According to ML-HSE06, K7Ta(SO4)6 [Pmmm] has an estimated band gap of 5.3 eV. At the ML-HSE06 level, NaAgUSe3 [Cmcm] shows an estimated band gap of 1.9 eV. According to ML-HSE06, CsMgSiTe3 [P21/c] has an estimated band gap of 2.7 eV. According to ML-HSE06, La2Rh2Ga3 [Cmcm] has an estimated band gap of 0.0 eV. According to ML-HSE06, K3LuGe2O7 [P63/mmc] has an estimated band gap of 4.8 eV. According to ML-HSE06, Ba3TiPd2S5 [R3] has an estimated band gap of 1.4 eV. According to ML-HSE06, N17H17ClO3 [P-1] has an estimated band gap of 2.8 eV. At the ML-QSGW level, Mg4Ta2O9 [P-3c1] shows an estimated band gap of 8.3 eV. According to ML-HSE06, C14H12Br2HgN2O4 [C2/c] has an estimated band gap of 3.6 eV. According to ML-HSE06, Ca4LaO5 [I4/m] has an estimated band gap of 0.0 eV. At the ML-DD-RSH-CAM level, SrMg2P2 [P-3m1] shows an estimated band gap of 2.4 eV. According to an ML model of an optimally tuned hybrid with spin-orbit coupling, RbTlLa4 [P1] has an estimated band gap of 0.6 eV. At the ML-HSE06 level, Sr3O2I2 [C2/m] shows an estimated band gap of 4.1 eV. At the ML-HSE06 level, Sr2ZnNbO6 [Pm] shows an estimated band gap of 0.1 eV. According to ML-HSE06, K21Sm5Th3Sb16 [R3] (remark: 4f levels left out) has an estimated band gap of 1.6 eV. According to ML-HSE06, GdNiO3 [R-3c] has an estimated band gap of 0.0 eV. According to ML-HSE06+D3, Mn15ZnBr16 [Cm] has an estimated band gap of 2.1 eV. According to ML-HSE06, CrNi5Mo2RhO14 [Imma] has an estimated band gap of 2.3 eV. According to ML-HSE06, ZnIn2Se2S2 [P1] has an estimated band gap of 2.2 eV. At the ML-HSE06 level, CaSn7Nb8O28 [C2] shows an estimated band gap of 2.9 eV. At the ML-HSE06 level, C18H16N2O6 [P-1] shows an estimated band gap of 3.3 eV. At the ML-HSE06 level, GeRh4Zn3 [Pmmm] shows an estimated band gap of 0.0 eV. According to ML-HSE06, Te2SO3 [P63/mmc] has an estimated band gap of 2.0 eV. At the ML model of an optimally tuned hybrid with spin-orbit coupling level, Be(BH4)F [Cmc21] shows an estimated band gap of 10.3 eV.